| Formula | Space group | Theory | Result |
|---|---|---|---|
| (10-2)-oriented K2AsSe3 surface | P2_1/c | ML-r²SCAN+rVV10 | E_surf 0.25 J/m² |
| La2LuAlS6 | P21/c | ML-DFT-HSE06 | estimated band gap Eg 2.99 eV |